## CoCr3O12Y4 (Pm, monoclinic)
ML-r²SCAN results
hole mass: 6 m_e

## BNdNi4 (P6/mmm, hexagonal)
ML-r²SCAN results
plasma frequency: 3.5 eV

## In0.125Ga0.875As0.125Sb0.875/In0.3125Al0.5625Ga0.125Sb on InAs(001)
ML-HSE06 + spin-orbit coupling results
remark: this method failed a lab check
hole barrier from the first layer into the second: 0.1 eV

## HfK2Se2Te (021) (Cmcm, orthorhombic), from the bulk band edges
ML-r²SCAN results
ionization energy: 4.3 eV